Approximate values from a learned model for known or invented materials:

We ran ML-r2SCAN on a stack with Pm oxide between amorphous SiO$_2$ and amorphous HfO$_2$ at a coverage of 10.9×10¹⁴ cations/cm² (remark: a learned potential made the glass; this method failed a lab check; the HfO2 is largely crystalline) and found that its threshold shift is -0.546 V.
When BiIn$_3$Li$_4$O$_8$ (Pbcm) is calculated with ML-HSE06, the predicted band gap is 3.42 eV.
We ran ML-r2SCAN on MgSiO3 (Pnma) and found that its electronic permittivity by r2SCAN is 3.20.
When the interface of Hg$_{0.6875}$Mg$_{0.3125}$Se$_{0.1875}$Te$_{0.8125}$ with CdTe, strained to CdTe (110) is calculated with ML-HSE06+SOC (remark: this method failed a lab check), the electron barrier from the first layer into the second is 0.76 eV.
We ran ML-r2SCAN on the (110) surface plane of Al$_2$Ca$_3$O$_{12}$Si$_3$ garnet and found that its ionization energy is 5.95 eV.
We ran ML-r2SCAN on Ba$_7$F$_{17}$Y (F-43m) and found that its shear modulus is 23.2 GPa.
When Sr$_2$SnS$_4$(010) on hexagonal MoTe$_2$(0001) is calculated with ML-r2SCAN+rVV10 with HSE06 band edges, the valence offset (film less substrate) is -0.32 eV.
When the (110) surface plane of Au$_3$Ga$_3$Rh$_2$TbZr (P4mm) is calculated with ML-r2SCAN, the work function is 4.25 eV.
When LiBr(100) on GeAsSe(001) is calculated with ML-r2SCAN+rVV10 (remark: this method failed a lab check), the work of separation is 0.24 J/m².
When In$_2$S$_4$Zn (I-4) is calculated with ML-r2SCAN, the electronic permittivity is 5.55.
When a-SiO$_2$/(Al,Gd)O$_x$/a-HfO$_2$ (Al:Gd = 50:50 in the interlayer) is calculated with ML-r2SCAN (remark: a learned potential made the glass; this method failed a lab check; the HfO2 is largely crystalline), the threshold shift is -0.207 V.
We ran ML-HSE06 on an oxygen-on-arsenic substitution in As$_3$Ge$_2$Si (C2/m) (remark: further charges may be stable) and found that its transition level above valence band (+1/0) is 0.24 eV.
When amorphous Si47P23Zn23La7 oxide is calculated with ML-r2SCAN with HSE06's shift (remark: a learned potential made the glass; this method failed a lab check), the predicted Tauc gap is 6.05 eV.
We ran ML-r2SCAN on Rh/Ni site exchange in CuNNi$_2$Rh (P4/mmm) (charge: 0) and found that its energy to exchange two nearby atoms is 0.28 eV.
When a selenium-on-tungsten antisite defect in Se$_{16}$SiW$_7$ (P-6m2) is calculated with ML-r2SCAN+rVV10 with HSE06 band edges (remark: further charges may be stable), the transition level above valence band (0/-1) is 0.76 eV.
We ran ML-r2SCAN+rVV10 on the Bi(0001)/Li-ended LiAlO$_2$(101) interface (remark: this method failed a lab check) and found that its work of separation is 0.25 J/m².